These calculated values have been blurred a little, so none is exact

| formula | space group | case | functional | remark | result |
|---|---|---|---|---|---|
| bixbyite In2O3 | - | W on interstitial sites, q = +4 | approximate r2SCAN | In r2SCAN a form with the displaced host atom further from the guest, or the host further rearranged, lies up to 1.2 eV below the lowest compact form; If the spin changes on the way, to 2 unpaired electrons, the barrier in r2SCAN could be as low as 1.58 eV; If the spin changes on the way, to 2 unpaired electrons, the barrier in HSE06 could be as low as 1.50 eV | energy barrier for diffusion (excluding formation) (in all three dimensions) 2.02 eV |
| CoSi2 | - | Cu_Co–V_Co complex, fluorite-type | approximate r2SCAN | - | hopping barrier for long-range diffusion (in all three dimensions) 2.48 eV |
| BeO | - | Hf on interstitial sites, q = +2, wurtzite | approximate HSE06 | - | migration barrier (within the (0 0 1) plane) 1.99 eV |
| SnO | - | interstitial Mg atoms carrying total charge +2, tetragonal | approximate r2SCAN | r2SCAN's barrier changed by +0.50 eV from the smaller supercell to the larger, so it may not be converged in the cell's size | activation energy for migration (in all three dimensions) 1.39 eV |
| Y2O3 | - | interstitially diffusing Hf in the +4 charge state, bixbyite | approximate r2SCAN | r2SCAN's barrier changed by -0.49 eV from the smaller supercell to the larger, so it may not be converged in the cell's size; In r2SCAN a form with the displaced host atom further from the guest, or the host further rearranged, lies up to 0.4 eV below the lowest compact form | migration barrier (in all three dimensions) 2.01 eV |
| ZrO2 | P21/c | N interstitial carrying total charge -3, monoclinic | approximate r2SCAN | The r2SCAN search in 96 sites also met a path whose top is at only about 1.2 eV | migration energy (within the (1 0 0) plane) 2.17 eV |
| ZnTe | F-43m | Ga migration by the vacancy mechanism, zinc-blende, on Zn's site, paired with a vacancy of Zn, charge -1 | approximate r2SCAN | - | migration barrier (in all three dimensions) 1.79 eV |
| SiC | P63mc | interstitial Ar diffusion, 4H, charge 0 | approximate r2SCAN | At the highest saddle the closed shell isn't the lowest electronic state | long-range migration barrier (within the (0 0 1) plane) 2.22 eV |
| MoS2 | P63/mmc | O atom at an interstitial site in charge state 0, bulk 2H | approximate r2SCAN | - | migration barrier (within the (0 0 1) plane) 1.71 eV |
| GaAs | F-43m | nickel migration by the interstitial mechanism, zinc-blende, charge +1, unpaired electrons: 1 | approximate r2SCAN | - | migration energy (in all three dimensions) 0.5 eV |
| zinc-blende ZnSe | - | diffusing Ga interstitials with charge +1 | approximate HSE06 | - | hopping barrier for long-range diffusion (in all three dimensions) 0.71 eV |
| MgO | Fm-3m | interstitial Na diffusion, rock-salt, charge +1 | approximate HSE06 | - | migration barrier (in all three dimensions) 0.07 eV |
| Si2N2O | Cmc21 | interstitial B diffusion, orthorhombic, charge -1 | approximate HSE06 | - | energy barrier for diffusion (excluding formation) (within the (0 0 1) plane) 3.42 eV |
| SnO2 | P42/mnm | Mn migration by the interstitial mechanism, rutile, charge +3, unpaired electrons: 4 | approximate r2SCAN | - | migration barrier (along [0 0 1]) 0.58 eV |
| SrTiO3 | I4/mcm | migration of interstitial As, tetragonal, charge +5 | approximate HSE06 | - | activation energy for migration (in all three dimensions) 1.95 eV |
| HfO2 | - | S_O–V_O pair in the 0 charge state, polar orthorhombic | approximate HSE06 | At the highest saddle the closed shell isn't the lowest electronic state | long-range migration barrier (along [1 0 0]) 3.18 eV |